Estimated by a model fitted to DFT

The C_O-Li_Al complex in α-Al2O3 was studied in estimated HSE06 (remark: shallow levels aren't counted), where its transition level above valence band (0/-2) equals 4.1 eV.

Within ML-estimated HSE06, an extra Mn atom between lattice sites and Ni at an interstitial site on neighbouring sites in silicon is found to have a neutral binding energy of 0.34 eV.

An extra, interstitial copper atom beside carbon on the gallium site in wurtzite GaN was studied in ML-HSE06, where its fixed-charge binding energy for C_Ga(+1) + Cu_i(+1) → C_Ga–Cu_i(+2) equals 0.85 eV.

A complex of Si in place of one La atom and Zn replacing a La atom in hexagonal La2O3 was studied in ML-predicted HSE06, where its binding energy (positive if they attract) (Si_La(+1) + Zn_La(+2) → Si_La–Zn_La(+3)) equals 0.52 eV.

Vacancy-mediated Bi_C (V_C partner) in TiC (Fm-3m) (rock-salt) was studied in surrogate r2SCAN, where its activation energy for migration equals 5.62 eV.

Within ML-r2SCAN, Fe(i)(+2) in polar orthorhombic HfO2 is found to have a migration barrier of 2.66 eV.

Ga in place of one O atom next to a N_O substitution in wurtzite ZnO (P63mc) was studied in surrogate HSE06, where its binding energy (attraction positive) for Ga_O(+3) + N_O(0) → Ga_O–N_O(+3) equals 1.69 eV.

The nearest-neighbour configuration of an extra Co atom between lattice sites and substitutional La on the Al site in wurtzite AlN (P63mc) was studied in ML-predicted HSE06 (remark: shallow levels aren't counted), where its transition level above valence band (+2/+1) equals 1.75 eV.

Within ML-HSE06, a nearest-neighbor pair of Mg in place of one Ti atom and In in place of one Ti atom in rutile TiO2 (remark: shallow levels aren't counted) is found to have an energy of the +1/0 transition above the valence band top of 0.3 eV.

Within surrogate HSE06, the Re_Zn-N_i complex in InGaZnO4 (P2/m) (an ordered alloy) is found to have a complex binding energy, Re_Zn(+3) + N_i(+2) → Re_Zn–N_i(+5) of -1.42 eV.

Within ML-HSE06, the Ti_In substitutional defect adjacent to Si on the O sublattice in bixbyite In2O3 (Ia-3) (remark: shallow levels aren't counted) is found to have a thermodynamic charge transition level (+7/+5) from the valence band of 1.09 eV.

Within ML-HSE06, a complex of silicon on the fluorine site and an extra, interstitial hydrogen atom in CaF2 (Fm-3m) is found to have a binding energy (Fermi level at the conduction band's bottom) of -0.59 eV.

Vacancy-mediated Mo diffusion in GeO2 (P42/mnm) (rutile, on Ge's site, paired with a vacancy of Ge, charge -2) was studied in ML-r2SCAN, where its long-range migration barrier equals 3.15 eV.

Within ML-predicted HSE06, a Ti atom occupying a Ga site beside Be at a Ga site in zinc-blende GaAs (remark: shallow levels aren't counted) is found to have a 0/-1 ionization level above the VBM of 0.94 eV.

As on Ge's site next to N on Ge's site in zinc-blende SiGe (F-43m) (an ordered alloy) was studied in surrogate HSE06 (remark: shallow levels aren't counted), where its +2/+1 thermodynamic level below the CBM equals 1.06 eV.

Ag on Ge's site next to Sn on Ge's site in diamond-cubic Ge (Fd-3m) was studied in ML-HSE06, where its binding energy for all-neutral constituents equals 0.17 eV.